Properties predicted by machine learning for real and hypothetical materials (not simulated directly):

[ML-HSE06] orthorhombic GeSe [Pnma, #62], antimony at the germanium position (remark: further charges may be stable): trap level E_t − E_v (0/-1) = 1.18 eV
[ML-r²SCAN] melt-quenched amorphous Si–B–P (75 at.% Si, 16 at.% B and 9 at.% P) (remark: a learned potential made the glass; the modulus is about 15% above a fully relaxed glass's): Young modulus = 99 GPa